Estimates, from a fitted model

# ML-estimated phononic thermal conductivity [W/mK]; ML-estimated Debye temperature [K]; ML-estimated enthalpy of formation [eV/atom]; ML-estimated hardness [gigapascals]; ML-estimated volume per atom [Å^3]
Eu3Ca2Bi4, 1.0, 157, -1.07, 1.4, 34.8
Gd2Sb2Rh3, 2.4, 244, -0.96, 4.7, 19.91
RuIn2Sn, 1.7, 254, -0.21, 3.9, 21.5
SiBi6Ru, 0.9, 131, -0.02, 1.6, 27.9
Yb0.97Mg2Ba0.03Bi2 (P-3m1), 2.6, 195, -0.63, 2.2, 29.9
ZrCo0.8Ir0.2Sb, 10, 366, -0.84, 8.0, 18.98
KNa2AsS4, 0.75, 229, -0.97, 1.1, 24.6
FeP2Te, 11, 384, -0.30, 6.1, 17.74
B6PdRu, 22, 660, -0.21, 19, 8.62
Sn0.19TePb0.81, 1.6, 176, -0.35, 0.39, 32.9
LuGeCu, 6.5, 330, -0.64, 4.3, 17.74
tetragonal CrBaSe2 (P4/nmm), 1.3, 210, -1.45, 2.0, 26.9
Cu2Te2Pb, 0.71, 165, -0.23, 1.5, 24.4
Te3AsGe, 0.78, 182, -0.09, 1.3, 29.3
Al2Sr5P6, 1.8, 321, -1.17, 4.3, 25.7
AgDySb, 1.8, 230, -0.75, 2.4, 24.0
SrAg2S2, 1.2, 233, -1.05, 1.1, 22.1
YKSiS4, 1.5, 261, -1.66, 2.5, 24.5
CdSb2Sr2, 0.9, 211, -0.90, 2.4, 33.1
Tl2B2S7, 1.0, 185, -0.37, 1.2, 22.0
Ba0.995Ta0.005S, 4.9, 240, -2.39, 1.8, 32.6
Bi2Sn0.49Te0.51I, 0.54, 127, -0.28, 0.61, 36.6
Ag0.98InZn0.02Se2, 0.53, 170, -0.47, 1.3, 27.2
Ge0.99Ti0.0194Si0.0006Te, 1.7, 215, -0.22, 1.1, 27.3
Ni4Sb4.9Si7.1, 9, 354, -0.20, 7.6, 18.23
Pd3SnAs7, 3.7, 270, -0.29, 6.2, 19.42
YAgS2, 1.2, 244, -1.57, 1.8, 22.6
Fe3TlSe3, 1.2, 181, -0.34, 1.6, 20.0
Dy5S3, 6.7, 256, -1.71, 3.5, 23.5
Cs2Hg3Ge2O8, 0.8, 180, -1.37, 2.9, 18.49
Ge1.928Sb1.82Te4.64Pb0.1532Sn0.4597, 0.58, 184, -0.19, 0.9, 29.6
Ta0.81Co0.9Rh0.1Sb, 2.7, 320, -0.34, 7.4, 17.74